Estimates for ideal, clean interfaces

Q: What does ML-estimated r2SCAN+rVV10 give for NbAs (101) with a PdTe (10-11) overlayer?
A: The work of separation is 1.94 J/m².

Task: estimate the ML-estimated r2SCAN+rVV10 result for Cu2ZnGeSe4 (101) with a NbBO4 (100) overlayer.
Answer: work of separation 0.43 J/m²

Task: estimate the ML-estimated r2SCAN+rVV10 result for Ba2ZnN2 (001) with an Al (100) overlayer (remark: this method failed a lab check: work of separation).
Answer: work of separation 1.18 J/m²

Q: What does ML-estimated r2SCAN+rVV10 give for P63/mcm Hf5Ge3(10-11) on P21/m MoTe2(001)?
A: The work of separation is 1.47 J/m².

Q: What does ML-estimated r2SCAN+rVV10 give for Fm-3m NbN(100) on R-3m MgCN2(01-12) (remark: this method failed a lab check: work of separation)?
A: The work of separation is 1.28 J/m².

Q: What does ML-estimated r2SCAN+rVV10 give for Ge2As2Te5 (0001) with a Cu (100) overlayer (remark: this method failed a lab check: work of separation)?
A: The work of separation is 1.3 J/m².

Q: What does ML-estimated r2SCAN+rVV10 give for Pnma IrSi(101) on P63/mcm Hf5Ge3(10-10)?
A: The work of separation is 4.28 J/m².

Task: estimate the ML-estimated r2SCAN+rVV10 result for Y(0001) on TaN-ended TaN(11−21) (ε-TaN structure) (remark: this method has passed no lab check, and failed one on pairs that react).
Answer: work of separation 3.25 J/m²

Q: What does ML-estimated r2SCAN+rVV10 give for ThO2 (110) with a SiC2N4 (110) overlayer?
A: The work of separation is 0.66 J/m².

Q: What does ML-estimated r2SCAN+rVV10 give for RbTbSe2 (10-14) with a Nb2O5 (111) overlayer?
A: The work of separation is 0.7 J/m².

Task: estimate the ML-estimated r2SCAN+rVV10 result for HgCdTe2 (100) [zincblende (110)] with a BiFeO3 (11-20) overlayer.
Answer: work of separation 0.57 J/m²

Q: What does ML-estimated r2SCAN+rVV10 give for Fm-3m TiC(100) on Fm-3m CaF2(110) (remark: this method failed a lab check: work of separation)?
A: The work of separation is 0.64 J/m².

Task: estimate the ML-estimated r2SCAN+rVV10 result for HfRu (110) with a Nb3B4 (001) overlayer.
Answer: work of separation 4.63 J/m²

Q: What does ML-estimated r2SCAN+rVV10 give for Cmcm YGe3(010) on P4132 Ta3Al2C(110)?
A: The work of separation is 3.01 J/m².

Q: What does ML-estimated r2SCAN+rVV10 give for Pt3Si (11-1) with a LaRh2 (111) overlayer?
A: The work of separation is 3.5 J/m².

Task: estimate the ML-estimated r2SCAN+rVV10 result for Cmcm SrSn(010) on I-42d ZnCN2(110) (remark: this method failed a lab check: work of separation).
Answer: work of separation 0.83 J/m²

Q: What does ML-estimated r2SCAN+rVV10 give for HfSe3 (101) with a PtGe (001) overlayer (remark: this method failed a lab check: work of separation)?
A: The work of separation is 0.99 J/m².

Q: What does ML-estimated r2SCAN+rVV10 give for Fm-3m TaC(100) on P63/mmc K3Bi(0001) (remark: this method failed a lab check: work of separation)?
A: The work of separation is 0.54 J/m².

Task: estimate the ML-estimated r2SCAN+rVV10 result for Li (110) with a Nb2B3 (111) overlayer.
Answer: work of separation 2.3 J/m²

Q: What does ML-estimated r2SCAN+rVV10 give for R3m InSe(0001) on F-43m LiZnN(110)?
A: The work of separation is 0.4 J/m².

Q: What does ML-estimated r2SCAN+rVV10 give for Lu (0001) with a Ti3AlC (100) overlayer?
A: The work of separation is 3.23 J/m².

Task: estimate the ML-estimated r2SCAN+rVV10 result for fcc Co (100) with a Sn (100) overlayer.
Answer: work of separation 2.93 J/m²

Task: estimate the ML-estimated r2SCAN+rVV10 result for K2Te (111) with a HfSiO4 (100) overlayer.
Answer: work of separation 0.29 J/m²

Task: estimate the ML-estimated r2SCAN+rVV10 result for Sr2PdO3 (001) with a MoO3 (100) overlayer.
Answer: work of separation 0.84 J/m²